Estimates, from a fitted model

ML-estimated formation enthalpy [eV/atom]:
Al1.99Si0.01O3, -3.49
Co2SiP, -0.53
Si7V3, -0.37
HfZr2N3 (space group Immm), -1.96
RbBeF3, -3.40
InClO (space group P4/nmm), -1.70
Sr3Al2Ge3O12, -2.90
K3Te11 (space group Immm), -0.38
Ba2Sm2Ga4Tc2O15, -2.59
Ag12B4S13, -0.26
Ba2IN, -1.33
H6.42Mo6.58, 0.01
Na0.1Cu0.9O, -0.85
SrB, -0.22
LuGa2, -0.63
PbS0.9965Pt0.0035, -0.51
(NH4)2KInCl6, -0.95
MnAlSiO4F, -3.13
Na2MgTe2H2O8, -1.64
AgAsS, -0.11
Ag12Sb4S13, -0.21
Tm9Ir5O5, -2.05
copper diiodide, -0.23
AgBiF4, -2.00